Neither calculated nor measured, every value below is a machine-learned model's estimate of what the named method would find. Some random noise has been added.

The ML-DFT-HSE06 prediction for the pair binding energy (neutral defects, positive = bound) of a Br-on-Si substitution next to a S-on-Ge substitution in zinc-blende SiGe (F-43m, ordered alloy) is about 2.63 eV.
Note on Mo(110) on SrO-terminated SrTiO₃(001) (cubic perovskite structure) with B at an areal density of 4.9 nm^-2 where the two meet (remark: not checked against measurements): work of separation (relaxed separated slabs minus the joined interface, per unit area, with the impurity on its preferred side) with ML-DFT-r2SCAN is about 1.7 J/m^2.
Estimated incremental interstitial binding energy for the complex formed when Li at an interstitial site joins a vacant site bordered by two S in substitutional positions in Si-I (remark: all defects neutral) (ML-DFT-HSE06): 1.9 eV.
With the ML-DFT-r2SCAN functional, the interface segregation energy for Bi on Si(001) with an extra Sc atom between lattice sites at the interface (remark: an idealized interface) works out to -1.3 eV.
Going by ML-DFT-HSE06, the pair binding energy (energy cost of separating the pair) for neutral defects for the bromine–yttrium complex (BrGe–YGe) in α-Ge should be about 3.4 eV.
Within ML-DFT-HSE06, the trapping energy (energy released when the neutral cluster binds one more neutral interstitial) for an interstitial Zr atom trapped by a dopant-vacancy complex of composition SbV in α-Ge comes to 2.6 eV.
Applied to the (H_i–Ta_i) defect complex in diamond-cubic Ge (Fd-3m, No. 227), ML-DFT-HSE06 gives the binding energy (positive if they attract) (between neutral defects) as 2.0 eV.
For an indium–lanthanum defect pair (In_Si–La_Si) in zinc blende SiGe (F4̄3m, atomically ordered alloy), we find the ML-DFT-HSE06 binding energy (positive if they attract) (between neutral defects) to be about 0.67 eV.
ML-r2SCAN+rVV10 relaxed separation work (lower of the values for leaving the impurity on the film or on the substrate) for Ru(0001) in contact with SnO₂(110) (rutile structure) across an interface containing F at an areal density of 4.7 nm^-2 (remark: this method failed a lab check: a work of adhesion's change between two substrates): 2.24 J/m^2.
The table lists the ML-DFT-HSE06 E_b (energy released on pairing) for neutral defects for an Y_Ge-Cr_Si pair in zinc-blende SiGe (alloy in an ordered configuration) as about 2.40 eV.
